# Surrogate-model predictions for real and hypothetical materials (not first-principles results)

Compound & Method & Remark & ΦBn [eV] \\
\hline
P4/mmm PdHg(101)/P31c Si3N4(10-10) & ML-r²SCAN+rVV10 with HSE06 band edges & this method failed a lab check & 4.59 \\
I41md NbP(103)/Fm-3m CaTe(100), coincidence cell 2 & ML-r²SCAN+rVV10 with HSE06 band edges & this method failed a lab check & 1.35 \\
P-3m1 Ni2In3(01-11)/Pnma CaTiO3(001) & ML-r²SCAN+rVV10 with HSE06 band edges & this method failed a lab check & 0.28 \\
P4/mmm FeNi(100)/P-3m1 CaMg2N2(0001) & ML-r²SCAN+rVV10 with HSE06 band edges & this method failed a lab check & 1.83 \\
Pnma PtSi(100) on Pbam PbZrO3(100) & ML-r²SCAN+rVV10 with HSE06 band edges & this method failed a lab check & 1.86 \\
P63/mmc Zn(0001)/P-4m2 Si3Ge(112) [diamond structure (110)] & ML-r²SCAN+rVV10 with HSE06 band edges & this method failed a lab check & 0.50 \\
P4/mmm TaRu(101) on I23 Bi12SiO20(110) & ML-r²SCAN+rVV10 with HSE06 band edges & this method failed a lab check & 1.16 \\
P-6m2 MoP(10-10) on R-3c Al2O3(0001) & ML-r²SCAN+rVV10 with HSE06 band edges & this method failed a lab check & 5.58 \\
Fm-3m Pt(110)/Pm-3m KHgF3(100) & ML-r²SCAN+rVV10 with HSE06 band edges & this method failed a lab check & 0.77 \\
Im-3m W(110)/Pc Ag2ZnSiO4(010) & ML-r²SCAN+rVV10 with HSE06 band edges & this method failed a lab check & 0.12 \\
Cmcm ZrSi2(010)/Ia-3 La2O3(110) & ML-r²SCAN+rVV10 with HSE06 band edges & this method failed a lab check & 1.12 \\
I4/mcm Ta5Si3(110)/Pn-3m Cu2O(111) & ML-r²SCAN+rVV10 with HSE06 band edges & this method failed a lab check & 0.77 \\
Fm-3m NbN(100) on I-43d Bi4Ge3O12(110) & ML-r²SCAN+rVV10 with HSE06 band edges & this method failed a lab check & 1.57 \\
Pnma IrSi(010) on R-3m RbNdS2(10-14) & ML-r²SCAN+rVV10 with HSE06 band edges & this method failed a lab check; 4f levels left out & 0.87 \\
Fm-3m VN(100) on I41/amd CaCrO4(101) & ML-r²SCAN+rVV10 with HSE06 band edges & this method failed a lab check & 0.20 \\
P-6m2 WN(0001)/P-3c1 Mg4Nb2O9(0001) & ML-r²SCAN+rVV10 with HSE06 band edges & this method failed a lab check & 0.95 \\
P-3m1 Ta2C(01-11)/C2/m MgMoO4(110) & ML-r²SCAN+rVV10 with HSE06 band edges & this method failed a lab check & 0.86 \\
Cmcm YGe(010)/P-4m2 InGaAs2(100) [zincblende (110)], coincidence cell 3 & ML-r²SCAN+rVV10 with HSE06 band edges & this method failed a lab check & 0.15 \\
I41/amd YSi2(001) on I41/a CaWO4(001), fit 2 & ML-r²SCAN+rVV10 with HSE06 band edges & this method failed a lab check & 0.85 \\
Fm-3m Ir(111) on I-4 ZnAl2Te4(100) & ML-r²SCAN+rVV10 with HSE06 band edges & this method failed a lab check & 1.70 \\
Pm-3m LaPd3(100)/R3m GeTe(11-20) & ML-r²SCAN+rVV10 with HSE06 band edges & this method failed a lab check & 0.70 \\
P213 CoSi(110)/P21/c As2Se3(010), coincidence cell 2 & ML-r²SCAN+rVV10 with HSE06 band edges & this method failed a lab check & 1.14 \\
Im-3m Fe(100)/P63mc CdS(0001)A & ML-r²SCAN+rVV10 with HSE06 band edges & this method failed a lab check & 0.28 \\
Pnnm PtGe2(010)/F-43m LiAlGe(110) & ML-r²SCAN+rVV10 with HSE06 band edges & this method failed a lab check & 0.30 \\
Fm-3m Ag(111)/Pbam Bi2Al4O9(001) & ML-r²SCAN+rVV10 with HSE06 band edges & this method failed a lab check & 1.53 \\
I4/mmm Gd2BiO2(101)/F-43m GaSb(110) & ML-r²SCAN+rVV10 with HSE06 band edges & this method failed a lab check; 4f levels left out & 0.64 \\
P63/mmc Ti3Al(0001)/P42/mbc SeO2(100) & ML-r²SCAN+rVV10 with HSE06 band edges & this method failed a lab check & 2.05 \\
Im-3m Fe(110)/P-4m2 AlInAs2(100) [zincblende (110)] & ML-r²SCAN+rVV10 with HSE06 band edges & this method failed a lab check & 0.32 \\
Cmcm Zr3AlN(001)/Fddd Ag2SO4(011) & ML-r²SCAN+rVV10 with HSE06 band edges & this method failed a lab check & 0.30 \\
P4/nmm CuMnAs(001)/P-4m2 InGaAs2(100) [zincblende (110)] & ML-r²SCAN+rVV10 with HSE06 band edges & this method failed a lab check & 0.01 \\
P42/mnm TaO2(110) on I-42m Cu2HgGeS4(110) & ML-r²SCAN+rVV10 with HSE06 band edges & this method failed a lab check & 0.29 \\
Fm-3m TiN(100)/Pnma SrSnO3(001) & ML-r²SCAN+rVV10 with HSE06 band edges & this method failed a lab check & -0.11 \\